Properties predicted by machine learning.

HgSc₂Te₄ [Fd3̄m, #227]; ML-r2SCAN and r2SCAN+rVV10; static relative permittivity: 20.6
AlCuO₁₆Zn₁₄ [Pmmm, #47]; ML-r²SCAN; static relative permittivity: 18.8
Rb2ZrSi3Te9 [P63/m]; ML-r²SCAN; static relative permittivity: 11.9
Li3AsO4 [R3c]; ML-r²SCAN; static relative permittivity: 5.55
Mg₂OTe [I4̄2d, #122]; ML-r2SCAN and r2SCAN+rVV10; static relative permittivity: 8.7
AgAuNi₂O₆Sr [P2/m, #10]; ML-r2SCAN0; static relative permittivity: 10.0
As₂Se₉Si₃Y₄ [P3̄m1, #164]; ML-r²SCAN; static relative permittivity: 11.6
Ca₂Cu₃F₂O₄ [I4/mmm, #139]; ML-PBEsol+U; static relative permittivity: 11.8
BaCdBe2(BO3)2Cl2 [P-3]; ML-HSE06; static relative permittivity: 8.7
V2ZnNi2O8 [R3m]; ML-r2SCAN+U and HSE06; static relative permittivity: 10.3
FeLi₃O₅Si [Pna2₁, #33]; ML-r2SCAN+U, with HSE06's ε∞; static relative permittivity: 6.7
ScBa2(OH)7 [C2/c]; ML-r²SCAN; static relative permittivity: 12.9
Ca₃Ge₂N₆Sr₂ [C2/c, #15]; ML-r²SCAN; static relative permittivity: 20.0
Mg₁₁O₁₆Ti₄ [C2, #5]; ML-r2SCAN+U and HSE06; static relative permittivity: 12.8
BaCaSr₂Te₄ [P2/m, #10]; ML-r2SCAN and r2SCAN+rVV10; static relative permittivity: 11.1
BaO₂Se₂SnSr [C2/c, #15]; ML-r²SCAN; static relative permittivity: 12.1
Cu₄Gd₄La₄O₂₀TiZr [P1̄, #2]; ML-r2SCAN+U, with HSE06's ε∞; static relative permittivity: 28.9
BeMgS₂ [R3m, #160]; ML-r²SCAN; static relative permittivity: 7.3
LiAlS2 [P63/m]; ML-r²SCAN; static relative permittivity: 6.03
As₁₆Be₈GeSi₇ [R32, #155]; ML-r2SCAN and r2SCAN+rVV10; static relative permittivity: 11.5
Lu₂O₁₁Zr₄ [Cm, #8]; ML-r²SCAN; static relative permittivity: 22.2
B₆O₁₂SeZn₄ [I4̄3m, #217]; ML-r²SCAN; static relative permittivity: 7.8
Sn2Mo3O8 [P63mc]; ML-r2SCAN+U; static relative permittivity: 14.1
BeS₅Zn₄ [I4̄m2, #119]; ML-r2SCANh; static relative permittivity: 8.2